{"formula": "Al0.8125Ga0.1875Sb/In0.375Al0.625P0.4375Sb0.5625 on InAs0.6875Sb0.3125(110)", "xc": "ML-HSE06 + SOC", "remark": "this method failed a lab check", "conduction-band offset (In0.375Al0.625P0.4375Sb0.5625 minus Al0.8125Ga0.1875Sb) [eV]": -0.46}
{"formula": "Zn0.4375Cd0.5625Se/InP on InP(001)", "xc": "ML-HSE06 + SOC", "remark": "this method failed a lab check", "conduction-band offset (InP minus Zn0.4375Cd0.5625Se) [eV]": 0.07}
{"formula": "interface of ZnSe0.6875Te0.3125 with Hg0.375Zn0.4375Cd0.1875S, pseudomorphic on InP(110)", "xc": "ML-HSE06 + SOC", "remark": "this method failed a lab check", "conduction-band offset (Hg0.375Zn0.4375Cd0.1875S minus ZnSe0.6875Te0.3125) [eV]": -0.92}
{"formula": "interface of In0.125Ga0.875As with In0.1875Ga0.8125As, pseudomorphic on In0.25Ga0.75As(001)", "xc": "ML-HSE06 + SOC", "remark": "this method failed a lab check", "conduction-band offset (In0.1875Ga0.8125As minus In0.125Ga0.875As) [eV]": -0.03}
{"formula": "interface of Si0.71875Ge0.28125 with Si0.25Sn0.75, pseudomorphic on Si0.75Ge0.25(001)", "xc": "ML-HSE06 + SOC", "remark": "this method failed a lab check", "conduction-band offset (Si0.25Sn0.75 minus Si0.71875Ge0.28125) [eV]": 0.02}
{"formula": "interface of Si0.96875Sn0.03125 with Si0.9375Ge0.0625, pseudomorphic on Si0.875Ge0.125(001)", "xc": "ML-HSE06 + SOC", "remark": "this method failed a lab check", "conduction-band offset (Si0.9375Ge0.0625 minus Si0.96875Sn0.03125) [eV]": 0.00}
{"formula": "interface of In0.8125Ga0.1875As with In0.25Al0.75As0.6875Sb0.3125, pseudomorphic on InP(001)", "xc": "ML-HSE06 + SOC", "remark": "this method failed a lab check", "conduction-band offset (In0.25Al0.75As0.6875Sb0.3125 minus In0.8125Ga0.1875As) [eV]": 1.08}
{"formula": "interface of Al0.75Ga0.25As0.5625Sb0.4375 with Cd0.75Mg0.25Te, pseudomorphic on MgSe0.375Te0.625(001)", "xc": "ML-HSE06 + SOC", "remark": "this method failed a lab check", "conduction-band offset (Cd0.75Mg0.25Te minus Al0.75Ga0.25As0.5625Sb0.4375) [eV]": 0.14}
{"formula": "interface of In0.1875Al0.6875Ga0.125N with Al0.875Ga0.125N, pseudomorphic on In0.25Al0.125Ga0.625N(10−10)", "xc": "ML-HSE06 + SOC", "remark": "this method failed a lab check", "conduction-band offset (Al0.875Ga0.125N minus In0.1875Al0.6875Ga0.125N) [eV]": 0.66}
{"formula": "Zn0.1875Mg0.8125Se/In0.125Ga0.875As0.1875P0.8125 on GaAs0.875Sb0.125(001)", "xc": "ML-HSE06 + SOC", "remark": "this method failed a lab check", "conduction-band offset (In0.125Ga0.875As0.1875P0.8125 minus Zn0.1875Mg0.8125Se) [eV]": -0.20}
{"formula": "interface of Si0.09375Ge0.90625 with AlAs0.4375P0.5625, pseudomorphic on Si0.5Ge0.5(001)", "xc": "ML-HSE06 + SOC", "remark": "this method failed a lab check", "conduction-band offset (AlAs0.4375P0.5625 minus Si0.09375Ge0.90625) [eV]": -0.37}
{"formula": "In0.25Ga0.75As0.125Sb0.875/Al0.0625Ga0.9375P0.125Sb0.875 on InAs(001)", "xc": "ML-HSE06 + SOC", "remark": "this method failed a lab check", "conduction-band offset (Al0.0625Ga0.9375P0.125Sb0.875 minus In0.25Ga0.75As0.125Sb0.875) [eV]": 0.17}
{"formula": "In0.75Ga0.25As/In0.125Ga0.875As on InP(001)", "xc": "ML-HSE06 + SOC", "remark": "this method failed a lab check", "conduction-band offset (In0.125Ga0.875As minus In0.75Ga0.25As) [eV]": 0.23}
{"formula": "AlAs0.9375Sb0.0625/In0.6875Al0.25Ga0.0625As0.9375P0.0625 on InP(001)", "xc": "ML-HSE06 + SOC", "remark": "this method failed a lab check", "conduction-band offset (In0.6875Al0.25Ga0.0625As0.9375P0.0625 minus AlAs0.9375Sb0.0625) [eV]": -0.43}
{"formula": "interface of In0.8125Ga0.1875As with aluminum arsenide, pseudomorphic on GaAs(001)", "xc": "ML-HSE06 + SOC", "remark": "this method failed a lab check", "conduction-band offset (AlAs minus In0.8125Ga0.1875As) [eV]": 0.70}
{"formula": "interface of AlAs0.8125Sb0.1875 with Al0.5625Ga0.4375As0.375P0.625, pseudomorphic on GaAs(001)", "xc": "ML-HSE06 + SOC", "remark": "this method failed a lab check", "conduction-band offset (Al0.5625Ga0.4375As0.375P0.625 minus AlAs0.8125Sb0.1875) [eV]": -0.01}
{"formula": "In0.25Ga0.75As0.25Sb0.75/In0.5Al0.25Ga0.25As0.5625Sb0.4375 on InAs(001)", "xc": "ML-HSE06 + SOC", "remark": "this method failed a lab check", "conduction-band offset (In0.5Al0.25Ga0.25As0.5625Sb0.4375 minus In0.25Ga0.75As0.25Sb0.75) [eV]": 0.01}
{"formula": "interface of Cd0.375Mg0.625Te with Hg0.6875Cd0.125Mg0.1875Te, pseudomorphic on CdTe(001)", "xc": "ML-HSE06 + SOC", "remark": "this method failed a lab check", "conduction-band offset (Hg0.6875Cd0.125Mg0.1875Te minus Cd0.375Mg0.625Te) [eV]": -1.22}
{"formula": "interface of Al0.0625Ga0.9375As0.5P0.0625Sb0.4375 with InAs0.5625P0.4375, pseudomorphic on InP(001)", "xc": "ML-HSE06 + SOC", "remark": "this method failed a lab check", "conduction-band offset (InAs0.5625P0.4375 minus Al0.0625Ga0.9375As0.5P0.0625Sb0.4375) [eV]": -0.45}
{"formula": "interface of Si0.0625Ge0.9375 with Hg0.125Mg0.875S, pseudomorphic on Ge(110)", "xc": "ML-HSE06 + SOC", "remark": "this method failed a lab check", "conduction-band offset (Hg0.125Mg0.875S minus Si0.0625Ge0.9375) [eV]": 0.04}
{"formula": "interface of GaP0.9375Sb0.0625 with In0.25Ga0.75P, pseudomorphic on Al0.5625Ga0.4375P(001)", "xc": "ML-HSE06 + SOC", "remark": "this method failed a lab check", "conduction-band offset (In0.25Ga0.75P minus GaP0.9375Sb0.0625) [eV]": -0.02}
{"formula": "interface of In0.3125Al0.6875As with In0.75Al0.25As, pseudomorphic on GaSb(001)", "xc": "ML-HSE06 + SOC", "remark": "this method failed a lab check", "conduction-band offset (In0.75Al0.25As minus In0.3125Al0.6875As) [eV]": -0.53}
{"formula": "interface of Al0.4375Ga0.5625Sb with aluminum antimonide, pseudomorphic on In0.125Al0.875Sb(001)", "xc": "ML-HSE06 + SOC", "remark": "this method failed a lab check", "conduction-band offset (AlSb minus Al0.4375Ga0.5625Sb) [eV]": 0.22}
{"formula": "interface of GaAs0.125Sb0.875 with Al0.1875Ga0.8125As0.125Sb0.875, pseudomorphic on GaSb(001)", "xc": "ML-HSE06 + SOC", "remark": "this method failed a lab check", "conduction-band offset (Al0.1875Ga0.8125As0.125Sb0.875 minus GaAs0.125Sb0.875) [eV]": 0.17}
{"formula": "interface of Si0.71875Ge0.28125 with Si0.96875Sn0.03125, pseudomorphic on Si(110)", "xc": "ML-HSE06 + SOC", "remark": "this method failed a lab check", "conduction-band offset (Si0.96875Sn0.03125 minus Si0.71875Ge0.28125) [eV]": -0.10}
{"formula": "interface of Al0.125Ga0.875As0.5625Sb0.4375 with Cd0.6875Mg0.3125S0.125Se0.875, pseudomorphic on Zn0.625Cd0.375Se(001)", "xc": "ML-HSE06 + SOC", "remark": "this method failed a lab check", "conduction-band offset (Cd0.6875Mg0.3125S0.125Se0.875 minus Al0.125Ga0.875As0.5625Sb0.4375) [eV]": -0.42}
{"formula": "interface of aluminum phosphide with GaAs0.125P0.875, pseudomorphic on ZnSe(001)", "xc": "ML-HSE06 + SOC", "remark": "this method failed a lab check", "conduction-band offset (GaAs0.125P0.875 minus AlP) [eV]": 0.42}
{"formula": "interface of cadmium selenide with In0.0625Al0.9375As0.5625Sb0.4375, pseudomorphic on InP(001)", "xc": "ML-HSE06 + SOC", "remark": "this method failed a lab check", "conduction-band offset (In0.0625Al0.9375As0.5625Sb0.4375 minus CdSe) [eV]": 1.10}
{"formula": "interface of ZnS0.375Te0.625 with Zn0.6875Mg0.3125Se, pseudomorphic on AlSb(001)", "xc": "ML-HSE06 + SOC", "remark": "this method failed a lab check", "conduction-band offset (Zn0.6875Mg0.3125Se minus ZnS0.375Te0.625) [eV]": -0.14}
{"formula": "interface of Si0.90625Ge0.09375 with Si0.875Sn0.125, pseudomorphic on Ga(001)", "xc": "ML-HSE06 + SOC", "remark": "this method failed a lab check", "conduction-band offset (Si0.875Sn0.125 minus Si0.90625Ge0.09375) [eV]": 0.23}
{"formula": "interface of In0.4375Ga0.5625As with In0.25Al0.75P, pseudomorphic on In0.25Al0.75P(001)", "xc": "ML-HSE06 + SOC", "remark": "this method failed a lab check", "conduction-band offset (In0.25Al0.75P minus In0.4375Ga0.5625As) [eV]": 0.22}
{"formula": "Si0.28125Ge0.71875/Si0.65625Ge0.34375 on Si0.875Ge0.125(110)", "xc": "ML-HSE06 + SOC", "remark": "this method failed a lab check", "conduction-band offset (Si0.65625Ge0.34375 minus Si0.28125Ge0.71875) [eV]": -0.07}